Estimates for ideal, clean interfaces

According to ML-predicted r2SCAN+rVV10, Rh(001) on ε-TaN-type TaN(11−20) (remark: this method has passed no lab check, and failed one on pairs that react) has a work of separation of 3.13 J/m².

At the ML-predicted r2SCAN+rVV10 level, Pmmn Ag3Sn(100) on P6322 BaAl2O4(0001) (remark: this method failed a lab check: work of separation) shows a work of separation of 0.83 J/m².

According to ML-predicted r2SCAN+rVV10, Fd-3m ScNi2(110) on Pm-3m MgPd(100) has a work of separation of 3.57 J/m².

At the ML-predicted r2SCAN+rVV10 level, the cubic ErSb(100)/tetragonal AgInSe2(110) interface (remark: this method failed a lab check: work of separation) shows a work of separation of 0.77 J/m².

According to ML-predicted r2SCAN+rVV10, the orthorhombic CdP2(010)/hexagonal ZnO(10-10) interface has a work of separation of 0.91 J/m².

At the ML-predicted r2SCAN+rVV10 level, the cubic ZnS(110)/hexagonal MoTe2(0001) interface shows a work of separation of 0.27 J/m².

According to ML-predicted r2SCAN+rVV10, P6/mmm ScB2(11-20) on I-4 Zr3Te(110) has a work of separation of 4.6 J/m².

According to ML-predicted r2SCAN+rVV10, the hexagonal Lu(0001)/rhombohedral Ba2PCl(10-14) interface (remark: this method failed a lab check: work of separation) has a work of separation of 1.12 J/m².

According to ML-predicted r2SCAN+rVV10, the tetragonal TaMoN(001)/cubic HfN(100) interface has a work of separation of 4.02 J/m².

According to ML-predicted r2SCAN+rVV10, Im-3m V(100) on Fd-3m Ge(100) (remark: this method failed a lab check: work of separation) has a work of separation of 3.27 J/m².

At the ML-predicted r2SCAN+rVV10 level, the cubic TaC(100)/cubic HoTl(110) interface shows a work of separation of 2.12 J/m².

According to ML-predicted r2SCAN+rVV10, the orthorhombic WP2(021)/tetragonal NbGa3(101) interface has a work of separation of 2.24 J/m².